The following values are all machine-learning estimates of the named functional's results, rather than calculations or measurements. Some random noise has been added.

Note that the ML-predicted HSE06 pairing energy for neutral pair from neutral constituents (energy released on pairing) for B on Mo's site next to interstitial F in 2H-MoS2 (P63/mmc) is 1.62 eV.
The ML-predicted HSE06 functional places the binding energy (positive if they attract) (between neutral defects) for the F–N complex (F_O–N_O) in monoclinic HfO2 (P21/c, monoclinic) at 4.0 eV.
In ML-predicted HSE06, the binding energy Eb (positive = bound) for neutral pair from neutral constituents associated with the Cl-Sb pair (Cl_As–Sb_As) in cubic boron arsenide is 0.5 eV.
System: a bismuth–hafnium defect pair (Bi_N–Hf_i) in h-BN (P6_3/mmc); functional: ML-predicted HSE06; pair binding energy (neutral defects, energy cost of separating the pair): 1.40 eV.
